Surrogate-model predictions

Formula & Symmetry & Case & Method & Remark & Result \\
\hline
silicon & - & complex of a substitutional S impurity and interstitial Na & ML-estimated hybrid DFT (HSE06) & shallow levels aren't counted & (2+/+) thermodynamic transition level above the valence band edge 0.09 eV \\
magnesium oxide & - & complex of Mg-site Sc and interstitial H & ML-hybrid DFT (HSE06) & shallow levels aren't counted & (2+/0) thermodynamic transition level above the valence band edge 4.06 eV \\
zinc-blende GaAs & F-43m & S on As's site next to interstitial N & estimated hybrid DFT (HSE06) & shallow levels aren't counted & (+/0) thermodynamic transition level above the valence band edge 0.06 eV \\
CuAu-I ordered In$_{0.5}$Ga$_{0.5}$As & P$\bar{4}$m2 & complex of In-site P and In-site Ti, alloy with ordered site occupancy & estimated hybrid DFT (HSE06) & shallow levels aren't counted & (2+/+) thermodynamic transition level above the valence band edge 0.25 eV \\
cadmium telluride & - & complex of Cd-site Mg and Cd-site W & ML-hybrid DFT (HSE06) & shallow levels aren't counted & (+/0) thermodynamic transition level above the valence band edge 1.01 eV \\
HfZrO4 & Pc & Be on Zr's site next to W on Zr's site, an ordered alloy & ML-predicted hybrid DFT (HSE06) & shallow levels aren't counted & (4+/3+) thermodynamic transition level above the valence band edge 0.17 eV \\
β-gallium oxide & - & complex of Ga-site Mo and Ga-site Mo & ML-predicted hybrid DFT (HSE06) & shallow levels aren't counted & (3+/2+) thermodynamic transition level above the valence band edge 1.71 eV \\
rhombohedral lanthanum aluminate & - & complex of Al-site Li and Al-site Mg & estimated hybrid DFT (HSE06) & shallow levels aren't counted & (+/0) thermodynamic transition level above the valence band edge 0.42 eV \\
HfO2 & Pca21 & interstitial Co next to interstitial F & surrogate hybrid DFT (HSE06) & shallow levels aren't counted & (-/2-) thermodynamic transition level above the valence band edge 5.12 eV \\
alpha-quartz silica & P3$_{2}$21 & complex of O-site F and interstitial Fe & estimated hybrid DFT (HSE06) & shallow levels aren't counted & (2+/+) thermodynamic transition level above the valence band edge 2.16 eV \\
IGZO & P2/m & complex of Zn-site Fe and interstitial O, alloy with ordered site occupancy & ML-hybrid DFT (HSE06) & shallow levels aren't counted & (0/-) thermodynamic transition level above the valence band edge 2.49 eV \\
monoclinic zirconia & - & complex of Zr-site La and O-site Si & ML-predicted hybrid DFT (HSE06) & shallow levels aren't counted & (0/-) thermodynamic transition level above the valence band edge 3.18 eV \\
gallium nitride & - & complex of interstitial Cr and interstitial Fe & ML-estimated hybrid DFT (HSE06) & shallow levels aren't counted & (2+/+) thermodynamic transition level above the valence band edge 2.13 eV \\
2H-tungsten diselenide & - & complex of W-site Sc and interstitial Li & estimated hybrid DFT (HSE06) & shallow levels aren't counted & (0/-) thermodynamic transition level above the valence band edge 0.3 eV \\
CaF2 & Fm-3m & P on Ca's site next to Zr on Ca's site & surrogate hybrid DFT (HSE06) & shallow levels aren't counted & (3+/+) thermodynamic transition level above the valence band edge 5.54 eV \\
α-alumina & - & complex of Al-site P and Al-site Sb & ML-estimated hybrid DFT (HSE06) & shallow levels aren't counted & (2+/0) thermodynamic transition level above the valence band edge 4.62 eV \\